Rough figures, taken from calculations and perturbed at random.

The value we adopt for the approximate r2SCAN (Ansatz, on a learned potential's structure, grain ang: 16, mesh ang: 48, relaxed ang: 11) segregation energy per defect of a (20-21) ruthenium grain boundary decorated with an interstitial S atom in void 1 and a substitutional O atom on the dilated lattice site is -1.8 eV.
In the approximate r2SCAN (Ansatz, on a learned potential's structure, grain ang: 15, mesh ang: 48, relaxed ang: 10) description of the Ru (10-15) GB with C_i (site 1) + C_i (site 3) + O_Ru (tight site), the segregation energy per defect is about -1.0 eV.
At the approximate r2SCAN (Ansatz, on a learned potential's structure, mesh ang: 32) level, the segregation energy per defect for the Mo Σ5(310) GB with a vacancy at its small-volume site (2× supercell) is about -1.1 eV.
If you need the segregation energy per defect for a (10-12) Ru GB with S solute occupying the substitutional site with less free volume, approximate LDA (Quantum ESPRESSO, on a learned potential's structure, mesh ang: 32) gives about -1.64 eV.
We consider a Σ3(112) grain boundary in W with F in hole 1 and Si in hole 3 and S for its tight atom, in a 3-fold cell, for which the approximate r2SCAN (Ansatz, on a learned potential's structure, coarse mesh) segregation energy per defect is -0.27 eV.
Applied to the Σ5(210) Ir tilt boundary decorated with Cl at the open substitutional site, approximate r2SCAN (Ansatz, on a learned potential's structure, mesh ang: 24, spin orbit: True) gives the segregation energy per defect as -2.36 eV.
System: a Σ11(113) grain boundary in Co with substitutional P at the loose site; functional: approximate r2SCAN (VASP, cutoff ev: 450, mesh ang: 32); segregation energy per defect: about -0.1 eV.
Method: approximate r2SCAN (Ansatz, relaxing); property: segregation energy per defect; structure: a Σ27(115) grain boundary in Cu with its roomy atom taken out; value: -0.33 eV.
In this work, the segregation energy per defect for the Rh Σ11(113) grain boundary with B substituted at the tight site at the approximate r2SCAN level is -0.45 eV.
We consider the O-doped Mo Σ3(112) GB (substitution at the open site, 2-fold cell), for which the approximate r2SCAN (Ansatz, relaxing) segregation energy per defect is -0.2 eV.
We consider the Σ11(113) Ir GB co-doped with H at the small-volume substitutional site and Si at interstitial position 1, for which the approximate LDA (VASP, on a learned potential's structure, grain ang: 16, mesh ang: 48, relaxed ang: 10) segregation energy per defect is -0.56 eV.
With exchange and correlation described by approximate r2SCAN (Ansatz, on a learned potential's structure, mesh ang: 32), the segregation energy per defect for the Rh Σ11(113) grain boundary with B substituted at the tight site is -0.93 eV.
For the Mo Σ5(310) GB with C_i (site 1) + O_i (site 2) + C_Mo (tight site), we find the approximate r2SCAN (Ansatz, on a learned potential's structure, coarse mesh) segregation energy per defect to be -2.34 eV.
In the approximate r2SCAN (VASP, on a learned potential's structure, cutoff ev: 450, mesh ang: 32) description of the second structural variant of the Σ9(114) boundary in copper with sulfur occupying interstice 2, the segregation energy per defect is about 0.1 eV.
Using approximate r2SCAN (VASP, on a learned potential's structure, coarse mesh), we find that the segregation energy per defect for a (20-23) grain boundary in ruthenium containing a monovacancy at its compressed site is -2.7 eV.
Based on approximate LDA (VASP, on a learned potential's structure, mesh ang: 32), the segregation energy per defect for a Σ17(410) grain boundary in Cu with C in hole 2 and C for its roomy atom and S for its tight atom is estimated at about -0.95 eV.
Entry for a (10-11) grain boundary in Ru with C in hole 1: approximate r2SCAN (Ansatz, on a learned potential's structure, coarse mesh) segregation energy per defect = -0.70 eV.
